Estimates, from a fitted model

For each compound: ML-estimated elastic constant C11 [GPa]; ML-estimated melting point T_m [kelvins]; ML-estimated highest zone-center phonon frequency [cm⁻¹]
Hf4.85Zr0.15Ga0.53Sn3, 218 2043 242
CsBaF3, 66 1282 265
TmCo2B2Si, 327 1809 733
AlCr2In3Sb5As, 90 957 313
LaSb12S4, 84 948 236
Cu0.98Au0.02, 171 1310 256
EuTi0.79Nb0.21O3, 298 2070 671
Cs3GdNi2CO8, 86 1307 1190
ScAl2Se4, 81 1430 433
Al0.5Sc0.5N, 324 2411 741
K2Na2NiPdF10, 72 902 601
Gd0.75Y0.25, 67 1488 125
Co0.96In0.04, 250 1576 284
Ca2AlFePO3, 211 1894 667
cubic Ti3In7 (space group Im-3m), 137 1251 232
BeP2, 151 1586 659